# Approximate values from a learned model for real and hypothetical materials (not first-principles results)

crystal  symmetry  case  method  remark  result
PbAl(ONa)2F3  P1  -  ML-r2SCAN and r2SCAN+rVV10  -  electronic permittivity 2.88
a-GeAsTeSe (atomic ratio Ge:As:Te:Se = 23:21:51:5)  -  -  ML-r2SCAN with HSE06's shift  a learned potential made the glass; this method failed a lab check  predicted Tauc gap 0.67 eV
I-42d ZnGeAs2(110) on R-3m NaInSe2(10-14)  -  -  ML-r2SCAN+rVV10  this method failed a lab check  work of separation 0.54 J/m²
hexagonal Rh3SnGe2  P6/mmm, hexagonal  -  ML-DFT-r2SCAN  -  predicted band gap 0.00 eV
a-Si:H (82 at.% Si and 18 at.% H, 2.268 g/cm3)  -  -  ML-r2SCAN+rVV10  a learned potential made the glass  Young's modulus 101 GPa
cubic Co3MnSe4  P-43m, cubic  -  ML-DFT-HSE06  -  electronic permittivity 7.09
face-centered cubic nickel  -  dilute Ag solute  ML-DFT-r2SCAN  -  heat of solution from its element 1.27 eV
RhFeB  P4/mbm  (111) surface  ML-DFT-r2SCAN  -  surface energy 2.35 J/m2
Rb6LiReICl10  P-31c  Li on Rb's site  ML-r2SCAN+rVV10 with HSE06 band edges  further charges may be stable  transition level above valence band (0/-1) 3.32 eV
tetragonal HfMoO4(100)  I4_1/a, tetragonal  -  ML-r2SCAN+rVV10  -  ionization potential 4.95 eV
rhombohedral CaY3Bi4S12  R32, rhombohedral  -  ML-DFT-HSE06  -  predicted band gap 0.00 eV
tantalum diselenide/1L gallium telluride junction  -  -  ML-r2SCAN+rVV10  -  unrelaxed work of separation 0.26 J/m²
trigonal Fr2GeF6(10-10)  P-3m1, trigonal  from the bulk band edges  ML-DFT-HSE06  -  ionization potential 8.67 eV
a-Si–Al–O–N (26.9 at.% Si, 12.7 at.% Al, 35.7 at.% O and 24.8 at.% N)  -  -  ML-DFT-r2SCAN  a learned potential made the glass  static dielectric constant 7.14
orthorhombic lithium ditellurite  Pbcn, orthorhombic  -  ML-DFT-HSE06  -  predicted band gap 4.13 eV
indium(001)/1L hafnium diselenide junction  -  -  ML-r2SCAN+rVV10 with HSE06 band edges  this method failed a lab check  electron barrier 0.21 eV
lead(111) in contact with β-YF3-type yttrium fluoride (001)  -  -  ML-r2SCAN+rVV10  this method failed a lab check  work of separation 0.39 J/m²
orthorhombic Lu2BiO2(001)  Amm2, orthorhombic  -  ML-DFT-r2SCAN  -  work function 5.11 eV
amorphous Al84Y16 oxide  -  -  ML-DFT-r2SCAN  a learned potential made the glass  static dielectric constant 10.1
Sc3RuC4 on Ga2AsP(110)  -  -  ML-r2SCAN with HSE06 band edges  this method failed a lab check  electron barrier 0.88 eV
monoclinic Ba6PS2Br3  C2/m, monoclinic  -  ML-r2SCAN+rVV10  -  predicted band gap 0.00 eV
monoclinic Ca4Be2Te7Se(111)  P2/c, monoclinic  -  ML-DFT-r2SCAN  -  surface energy 0.32 J/m2
orthorhombic LaNiMn2  Amm2, orthorhombic  neutral vacancy on the nickel sublattice, Ni-rich  ML-DFT-r2SCAN  -  formation energy 1.14 eV
tetragonal Cr2Si3(001)  I4/mmm, tetragonal  -  ML-RPBE  -  adsorption energy of H by RPBE -0.06 eV
BaCoO3  P-3m1  -  ML-DFT-r2SCAN  -  shear modulus 44.0 GPa
a-Ge–In–Al–La–O (20.5 at.% Ge, 8.6 at.% In, 4.3 at.% Al, 2.5 at.% La and 64.1 at.% O)  -  -  ML-r2SCAN with HSE06's shift  a learned potential made the glass; this method failed a lab check  predicted Tauc gap 3.80 eV
rhombohedral Ge3As2  R-3m, rhombohedral  -  ML-DFT-r2SCAN  -  resistivity at 300 K 25.7 μΩ cm
LaNiZnGe2  P4/nmm  (001) surface  ML-DFT-r2SCAN  -  work function 4.05 eV
tetragonal LaVMg5  P4/mmm, tetragonal  -  ML-DFT-r2SCAN  -  plasma frequency 2.65 eV
a-Ti–Al–Si–O (17.6 at.% Ti, 11.6 at.% Al, 6 at.% Si and 64.7 at.% O)  -  -  an ML model of a learned potential  -  density 3.45 g/cm³
triclinic RbTlSe2Br6  P1, triclinic  -  ML-r2SCAN+rVV10  -  electron effective mass 1.41 m_e
K0.5Na0.5TaO3/KTaO3 on BaSn0.25Ti0.75O3(001)  -  -  an ML model of a dielectric-dependent hybrid+SOC  this method failed a lab check  electron barrier from the first layer into the second -0.09 eV